Estimates, from a fitted model

ML-estimated energy gap [eV]
AsGaGd₄S₉: 2.42
HInS₂O₈: 5.36
Pm3̄m K₂Ge₂IBr₅: 2.29
Zn₃CeAs₃: 0.33
Pnma Ba₁.₉₈Sn₀.₀₂HgS₅: 2.34
Ge0.08TePb0.92: 0.30
Na₀.₉₅K₀.₀₅InTe₂O₆: 4.07
ordered BaSe₀.₂S₀.₈: 3.53
Ce₁.₃Sm₀.₇SeN₂: 1.65
YP₀.₉₅Sb₀.₀₅Se₂S₂: 2.38
Li₂Ga₂Se₆Si: 3.11
Tb₃AsSe₅Br₂: 1.65
Tb2Pd2O7: 1.37
Pnma K₀.₉₄Cs₀.₀₆GdO₂: 5.15
HoSeCl: 3.04
Zn4Fe0.3B5.7O13: 4.63
P42/mcm K2TiTl2S4: 2.20
Sn₀.₂₇Ca₀.₇₃S: 2.31
F4̄3m Ga₀.₆Al₀.₄As: 1.94
Ba₀.₁Sr₀.₉O₅H₉Cl: 6.35
Lu₀.₉₉Eu₀.₀₁PO₄: 8.70
Ag₅Zr₂F₁₃: 4.47
C2 Hg₃Cs₂Si₂S₈: 2.96
CuTiMn₂O₆: 1.61
K₀.₉₇Rb₀.₀₃InSe₂: 2.63
CdAlPS: 2.70
Sr₂MgW₀.₉₅S₀.₀₅O₆: 3.56
NiBiO₂.₈₅S₀.₁₅: 2.40
AuCu₂Tl₂S₄: 0.86
ZnSc₀.₂₅B₁.₇₅O₄: 6.05
C2H3.97Ag0.03ON4: 2.89
Pa3̄ Cd₃.₉₂Mn₀.₀₈As₂Br₃: 1.93